Rough figures, taken from calculations and perturbed at random.

Method: approximate r2SCAN; property: segregation energy (from the interior of Si); structure: antimony occupying germanium or silicon sites at the interface of silicon grown on (001)-oriented Si0.75Ge0.25 (sheet concentration of 1.66×10¹⁴ atoms/cm²) (remark: the alloy is an ordered stand-in); value: -0.01 eV.
The value we adopt for the approximate HSE06 segregation energy (from the interior of Ge) of substitutional P on the Ge site at the GaAs/Ge(110) interface (sheet concentration of 1.46×10¹⁴ atoms/cm²) is -0.10 eV.
The table lists the approximate HSE06 segregation energy (from the interior of Si) for the Ge/Si(110) heterostructure with an interfacial Ge or Si atom replaced by Sn (sheet concentration of 1.59×10¹⁴ atoms/cm²) as about -0.1 eV.
Approximate r2SCAN puts the segregation energy (from the interior of Si) for Cl as an interstitial at the interface of Si0.5Ge0.5 on Si(111) (1.95×10¹⁴ per cm²) (remark: the alloy is an ordered stand-in) at -0.21 eV.
The approximate r2SCAN functional places the segregation energy (from the interior of Si) for the Si0.5Ge0.5/Si(001) heterostructure with an interfacial Ge or Si atom replaced by Sb (sheet concentration of 1.69×10¹⁴ atoms/cm²) (remark: the alloy is an ordered stand-in) at -0.02 eV.
Within the approximate r2SCAN approximation, the segregation energy (from the interior of Si0.75Ge0.25) for In in place of Ge or Si at the interface of Si0.75Ge0.25 on Si(110) (1.19×10¹⁴ per cm²) (remark: the alloy is an ordered stand-in) takes the value about 0.01 eV.
Question: For the Si0.75Ge0.25/Si(110) heterostructure with an interfacial Ge or Si atom replaced by Sn (sheet concentration of 1.19×10¹⁴ atoms/cm²) (remark: the alloy is an ordered stand-in), what is the segregation energy (from the interior of Si) in approximate HSE06? Answer: about 0.04 eV.
What does approximate HSE06 give for the segregation energy (from the interior of InP) of the In0.5Ga0.5As/InP(001) heterojunction with an interfacial Cu interstitial (sheet concentration of 1.43×10¹⁴ atoms/cm²)? -0.06 eV.
The segregation energy (from the interior of In0.5Ga0.5As) obtained with approximate HSE06 for Ga- or In-site Be at the In0.5Ga0.5As-on-InP(001) interface (sheet concentration of 1.43×10¹⁴ atoms/cm²) is 0.03 eV.
Approximate HSE06 | Al- or Ga-site Be at the AlAs-on-GaAs(001) interface (sheet concentration of 1.56×10¹⁴ atoms/cm²) | segregation energy (from the interior of GaAs) | 0.0 eV
